Rough figures, taken from calculations and perturbed at random.

If approximate HSE06 (VASP, unrelaxed, k points: 2) is used for P for Si in plane 4 (site 1, with 4 Si as neighbours) at a contact of amorphous Ni0.50(Si,Ge)0.50 on Si0.5Ge0.5, sample 3, the resulting segregation energy from the bulk is -0.5 eV.
For substitutional Se on the N site at the In0.25Ga0.75N/GaN(0001) interface (2.85×10¹⁴ cm⁻²), the segregation energy (from the interior of In0.25Ga0.75N) expected from approximate r2SCAN meta-GGA is about -0.06 eV.
The predicted electron barrier for tetragonal NbRu(101) on rhombohedral RbLaSe2(10-14) (remark: this method failed a lab check: a barrier's change between two metals on one substrate), using approximate r²SCAN+rVV10 with HSE06 band edges, is 0.60 eV.
Entry for a C–Nb defect pair (C_O–Nb_Zr) in monoclinic zirconium oxide: approximate r2SCAN meta-GGA lowest energy found relative to the nearest pair (charge -1, 4.47 Å apart) = about 0.81 eV.
Here the metastable transition level above valence band (-1/-2) for a H–H defect pair (H_i–H_i) in cuprite dicopper oxide (remark: the host may rearrange around H_i–H_i(-2)) is given by approximate HSE06 hybrid DFT as about 1.3 eV.
Within the approximate HSE06 hybrid DFT approximation, the energy relative to the main interface site (in place of Ga, in the second atomic layer of GaAs) for silicon substituted for aluminum or gallium at the interface between AlAs and the GaAs(001) substrate (1.56×10¹⁴ cm⁻²) takes the value -0.03 eV.
Q: What is the approximate HSE06 hybrid DFT segregation energy (from the interior of In0.5Al0.5As) for Ge in place of Al or In at the interface of In0.5Al0.5As on InP(001) (1.43×10¹⁴ per cm²)? A: about 0.0 eV.
The binding energy (positive if they attract) (Cu_Ga(-2) + In_Ga(0) → Cu_Ga–In_Ga(-2)) that approximate HSE06 hybrid DFT assigns to a Cu–In defect pair (Cu_Ga–In_Ga) in cubic gallium(III) arsenide is 0.15 eV.
Within the approximate dielectric-dependent hybrid + SOC approximation, the hole barrier from the first layer into the second for BaTiO3/PbTiO3 on PbTiO3(001) takes the value about -0.73 eV.
Within the approximate HSE06 hybrid DFT approximation, the top of the highest hop in which the guest moves for migration of the Cl_O–Vac_O pair in rutile germanium oxide (P42/mnm, #136, triply positive) (remark: The guest and the vacancy have formal charges of one sign, so they may repel, and be kept together only by the definition) takes the value 1.28 eV.
The short answer is that the approximate HSE06 hybrid DFT binding energy (positive if they attract) (between neutral defects) for Mg on Sc's site next to Si on Sc's site in cubic Sc2O3 (Ia-3) is 5.05 eV.
The approximate r2SCAN meta-GGA value of the shift of the band offsets (In0.25Ga0.75N less GaN) for aluminum substituted for gallium or indium at the interface between In0.25Ga0.75N and the GaN(0001) substrate (2.85×10¹⁴ cm⁻²) is about 0.06 eV.
The value we adopt for the approximate HSE06 hybrid DFT binding energy (positive if they attract) (Fermi level at mid-gap) of Ca on La's site next to a vacancy of Al in rhombohedral LaAlO3 (R-3c) is -0.06 eV.
